# A fitted model's guesses for possibly hypothetical materials (not first-principles results)

## tetragonal TiTaAl₆ intermetallic (P4/mmm, #123)
ML-r²SCAN results
bare plasma frequency ωpl: 2.77 eV

## Ti2Pd9Mg (P4/mmm)
ML-r²SCAN results
bare plasma frequency ωpl: 3.43 eV

## CdZn15 (P-6m2)
ML-r2SCAN+rVV10 results
bare plasma frequency ωpl: 7.53 eV

## Ti4Zn3Cr3P3Rh3 (Pnma)
ML-r²SCAN results
bare plasma frequency ωpl: 1.55 eV